formula	space group	functional	predicted smallest direct gap [eV]
C17H8I2F4O2	P-1	ML-HSE	3.49
Ca2Fr7H11	C2/m	ML-r2SCAN+rVV10	2.54